crystal	symmetry	case	theory	remark	(+/0) level's depth below the conduction band minimum [eV]
CaMgSi	Pnma	substitutional Cr on the Mg site	ML-HSE06	further charges may be stable	0.39
SrY2Se4	Pnma	substitutional Cl on the Se site	ML-r²SCAN with HSE06 band edges	further charges may be stable	0.02
CrSi11O25	P2	Cr-site vacancy	ML-HSE06	further charges may be stable	2.70
MgZnSeS	R3m	substitutional Al on the Zn site	ML-HSE06	further charges may be stable	0.03
Pt(NO3)2	P21/c	Gd on Pt's site	ML-HSE06	further charges may be stable; 4f levels left out	1.67
Ra3Ca2PbF18	Pma2	F-site vacancy	ML-HSE06	further charges may be stable	1.11
Ag2Ga2TeSe3	C2	substitutional Cr on the Ga site	ML-HSE06	further charges may be stable	1.21
NaAlSi2O6	C2/c	substitutional Fe on the Al site	ML-HSE06	further charges may be stable	6.22
CsNaZn3O4	Cm	Cr on Na's site	ML-r²SCAN with HSE06 band edges	further charges may be stable	0.22
LiGaTe2	Pna21	interstitial Te	ML-HSE06	further charges may be stable	2.09
CdZnSe2	I-42d	Se-on-Cd antisite defect	ML-r²SCAN+rVV10 with HSE06 band edges	further charges may be stable	1.43
cubic antiperovskite Sr3BiN	-	substitutional vanadium on the Bi site	ML-r²SCAN+rVV10 with HSE06 band edges	further charges may be stable	0.64
Fr3Bi2Cl9	P-3m1	Cl-site vacancy	ML-HSE06	further charges may be stable	1.32
In7GaSbP7	F-43m	In-site vacancy	ML-r²SCAN+rVV10 with HSE06 band edges	further charges may be stable	0.25
BiScO4	Cmmm	F on O's site	ML-r²SCAN with HSE06 band edges	further charges may be stable	0.01
BaSe	Fm-3m	La on Ba's site	ML-HSE06	further charges may be stable	0.01